Surrogate-model predictions

SiC, vacancy-mediated I_Si (V_Si partner) in charge state +3, 4H by ML-r2SCAN => diffusion barrier 5.96 eV
In2O3 (Ia-3), C migration by the interstitial mechanism, bixbyite, charge +4 by estimated r2SCAN => diffusion barrier 1.77 eV
zinc-blende ZnTe, Be_Zn-S_Te pair by surrogate HSE06 => binding energy when E_F lies at the valence band's top 0.01 eV
wurtzite BeO (P63mc), interstitial Cr beside a Si atom occupying a Be site by ML-estimated HSE06 (remark: shallow levels aren't counted) => -3/-4 ionization level above the VBM 9.38 eV
Al2O3, +1 state of Ni in interstitial configuration, θ-phase by ML-estimated HSE06 => long-range migration barrier 0.16 eV
Hf0.5Zr0.5O2 in hafnia's polar orthorhombic form, with Hf and Zr in alternate (001) planes, vacancy on the Zr sublattice adjacent to an interstitial N atom by ML-HSE06 => association energy for v_Zr(0) + N_i(+2) → v_Zr–N_i(+2) 3.77 eV
Si2N2O (Cmc21), Al on Si's site next to Re on Si's site by ML-HSE06 (remark: shallow levels aren't counted) => (+2/+1) level measured from the valence band maximum 0.76 eV
low quartz (SiO2), Zr_Si substitutional defect as a nearest neighbour of the Sr_Si substitutional defect by surrogate HSE06 => complex binding energy for total charge +2 0.71 eV
tetragonal SrTiO3, vacancy on the Ti sublattice adjacent to an interstitial Li atom by estimated HSE06 => energy lowering upon pairing, v_Ti(0) + Li_i(+1) → v_Ti–Li_i(+1) 0.9 eV
monoclinic ZrO2, empty Zr lattice site immediately neighbouring Ga occupying one Zr site by ML-predicted HSE06 => energy gain upon Ga_Zr(-1) + v_Zr(-4) → Ga_Zr–v_Zr(-5) -0.16 eV
monoclinic HfO2 (P21/c), Ba atom occupying a Hf site paired with Be in place of one Hf atom by ML-estimated HSE06 (remark: shallow levels aren't counted) => transition level below conduction band (-3/-4) 3.01 eV
zincite (ZnO), Mn_Zn-Nb_Zn pair by ML-predicted HSE06 (remark: shallow levels aren't counted) => charge transition level (+3/+2) below the conduction band minimum 1.11 eV